Task: estimate the ML-HSE06 result for Ba7 Cd1 Ga32 O56 (C2).
Answer: normal-incidence reflectance below the band gap 0.082